Estimates for ideal, clean interfaces

orthorhombic WTe2(001) on cubic SrS(100) by estimated r2SCAN+rVV10 (remark: this method failed a lab check: work of separation) -> interface separation energy 0.37 J m⁻²
Pm-3n Cr3Si(100) on Fm-3m GdSb(100) by estimated r2SCAN+rVV10 -> interface separation energy 2.89 J m⁻²